Estimates from a network trained on simulations for known or invented materials (not first-principles results).

crystal, symmetry, system, theory, result
InFe3AgF14, C2/c, absolute temperature 300 K, ML-r2SCAN+U, median velocity of the phonons responsible for heat conduction 2.3 km s⁻¹
LiSrCd2F8, Pmmm, -, ML-r²SCAN, DOS(EF) 0.39 per eV per atom
Sc6Mn3Te8S4, P-1, -, ML-r2SCAN+rVV10, net magnetization 0.00 μ_B/atom
Ba3AlO4Cl, Pnma, absolute temperature 300 K, ML-r2SCAN+rVV10, lattice thermal conductivity at a grain size of 100 nm 1.1 W m-1 K-1